{"formula": "TaZn2NiSbO8", "sg": "Cm, #8", "xc": "ML-r2SCAN+U", "ZPE [meV per atom]": 66.5}
{"formula": "BaCd2Sb2", "sg": "Pnma, #62", "xc": "ML-r2SCAN+rVV10", "ZPE [meV per atom]": 17.0}
{"formula": "Cs3RbAu2H6", "sg": "P-3m1", "xc": "ML-r2SCAN+rVV10", "ZPE [meV per atom]": 83}
{"formula": "CuSb3P2", "sg": "P1, #1", "xc": "ML-r²SCAN", "ZPE [meV per atom]": 30.9}
{"formula": "Sr6Ca2ZnTe3N4", "sg": "P3m1, #156", "xc": "ML-r2SCAN+rVV10", "ZPE [meV per atom]": 33.9}
{"formula": "TlNb2PS10", "sg": "Pc, #7", "xc": "ML-r2SCAN+rVV10", "ZPE [meV per atom]": 47.1}
{"formula": "Zr3Ti3Bi8O24", "sg": "Aea2", "xc": "ML-r2SCAN+rVV10", "ZPE [meV per atom]": 58.1}
{"formula": "ScY7O12", "sg": "I212121, #24", "xc": "ML-r²SCAN", "ZPE [meV per atom]": 60.9}
{"formula": "CaInAlO4", "sg": "Cmcm", "xc": "ML-r²SCAN", "ZPE [meV per atom]": 70.0}
{"formula": "Ba2InPO6", "sg": "Fm-3m", "xc": "ML-r²SCAN", "ZPE [meV per atom]": 63.3}
{"formula": "BaIn2Te4", "sg": "P4/nbm", "xc": "ML-r2SCAN+rVV10", "ZPE [meV per atom]": 18.2}
{"formula": "Na2MnO2", "sg": "R3c, #161", "xc": "ML-r2SCAN+rVV10", "ZPE [meV per atom]": 49.3}